Machine-learning estimates, not calculations

Crystal & Theory & Remark & Work of separation [J/m²] \\
\hline
RuTe$_2$ (110) [Pa$\bar{3}$] on ZnS (110) [F$\bar{4}$3m] & ML-r²SCAN+rVV10 & - & 0.65 \\
CoSn$_2$ (110) [I4/mcm] on GeO$_2$ (101) [P4$_2$/mnm] & ML-r²SCAN+rVV10 & this method failed a lab check: work of separation & 1.07 \\
V$_8$N (110) [P4$_2$/mnm] on GeTe (110) [Fm$\bar{3}$m] & ML-r²SCAN+rVV10 & this method failed a lab check: work of separation & 2.94 \\
Pd$_2$Si (0001) [P$\bar{6}$2m] on Zr$_2$N$_2$S (0001) [P6$_3$/mmc] & ML-r²SCAN+rVV10 & this method failed a lab check: work of separation & 1.84 \\
TaB (010) [Cmcm] on MoO$_2$ (100) [P4$_2$/mnm] & ML-r²SCAN+rVV10 & - & 3.55 \\
AlAs (110) [F$\bar{4}$3m] on K$_2$SnCl$_6$ (110) [Fm$\bar{3}$m] & ML-r²SCAN+rVV10 & - & 0.33 \\
Cu (100) [Fm$\bar{3}$m] on Rb$_2$Se$_3$ (010) [Cmc2$_1$] & ML-r²SCAN+rVV10 & this method failed a lab check: work of separation & 1.04 \\
Mo-terminated A15-type Mo$_3$Si (001) covered by Sn (100) & ML-r²SCAN+rVV10 & this method has passed no lab check, and failed one on pairs that react & 2.62 \\
R-3m NaTmS2(0001) on Pnma SrIn2O4(100) & ML-r²SCAN+rVV10 & - & 1.03 \\
W$_5$Si$_3$ (110) [I4/mcm] on AlAsO$_4$ (10$\bar{1}$2) [P3$_1$21] & ML-r²SCAN+rVV10 & this method failed a lab check: work of separation & 2.96 \\
VN (100) [Fm$\bar{3}$m] on CdS (110) [F$\bar{4}$3m] & ML-r²SCAN+rVV10 & this method failed a lab check: work of separation & 0.65 \\
CrB$_4$ (001) [Pnnm] on LaAlO$_3$ (0001) [R$\bar{3}$c] & ML-r²SCAN+rVV10 & this method failed a lab check: work of separation & 1.48 \\